Properties predicted by machine learning for materials that may not exist:

We ran an ML model of a dielectric-dependent hybrid + SOC on β-Al0.75Ga1.25O3/β-Al0.75In0.25GaO3 (substrate: β-Al0.5Ga1.5O3(−201)) (remark: this method failed a lab check) and found that its conduction band offset ΔEc (positive if lower in β-Al0.75Ga1.25O3) is -0.09 eV.

We ran ML-r²SCAN+rVV10 on Cs2NaAlCl6 [Fm-3m] and found that its estimated bandgap energy is 5.03 eV.

We ran ML-HSE06 hybrid DFT on CaMgNiF6 [P4_2nm] and found that its clamped-ion dielectric permittivity ε(∞) is 2.08.

When Sb(0001) on ZnWO4(010) (wolframite structure) is calculated with ML-r²SCAN+rVV10 with HSE06 band edges, the φBn is 0.86 eV.

We ran an ML model of a dielectric-dependent hybrid + SOC on calcium zirconate/lead metastannate (substrate: PrScO3(001)) (remark: this method failed a lab check) and found that its valence band offset ΔEv (positive if lower in PbSnO3) is -0.99 eV.

When non-crystalline Ta69Ga11Se20 is calculated with ML-r²SCAN+rVV10 (remark: a learned potential made the glass), the mass density (ρ) is 13.33 g/cc.

We ran ML-DFT (PBEsol) on Mn17Co2Ge9C4 [P4_2/m] and found that its bulk modulus B0 is 200 GPa.

When Mn3Fe2Ge3O12 [Ia-3d] is calculated with ML-r²SCAN+U and HSE06, the clamped-ion dielectric permittivity ε(∞) is 4.03.

When Ca3Ag2Au [P4/mmm] is calculated with ML-r2SCAN meta-GGA, the estimated bandgap energy is 0.00 eV.

We ran ML-r²SCAN+U on MgHfSc2O6 [P1] (remark: without LO-TO splitting) and found that its highest-frequency Γ mode without LO–TO splitting is 684 cm^-1.

When Zr11Mn3NbV13Sn6 [P-31m] is calculated with ML-r2SCAN meta-GGA, the heat of formation is -0.25 eV atom⁻¹.

When Zr2Bi5MnB2 [Fm-3m] is calculated with ML-r²SCAN, quasi-harmonic to first order, the r²SCAN orientation-averaged coefficient of linear thermal expansion at 300 K is 13.8 ppm/°C.